Estimates, from a fitted model

Columns: ML-estimated lattice parameter a [angstroms]; ML-estimated Debye temperature [K]
TiEr0.7Au4.3 (#123): 5.07, 203
Gd6WO12 (#148): 9.9, 386
Ca3TaAl2.1Ga0.9Si2O14 (P321): 8.5, 495
Cr2Fe3Ge3O12 (#230): 11.4, 551
Al4EuGe2Sc (#123): 4.26, 347
TbCo9O4 (#140): 7.3, 378
Sr2AsH4F13 (#91): 7.4, 283
Fe0.899Si1.84Al0.16 (#123): 3.92, 707
ScMnSbO (#129): 3.92, 283
Ag0.87Ni0.13 (#225): 5.88, 242
Zn0.77Mn0.23In2Se4 (#121): 5.92, 203
MgCoS3O8 (#186): 8.1, 419
La3B10Si4Ni29 (#129): 10.4, 425
GdNi2B2Ir (#139): 5.36, 393
K0.98Cs0.02LaO2 (#166): 3.70, 349
SmGaTeO6 (#163): 5.15, 458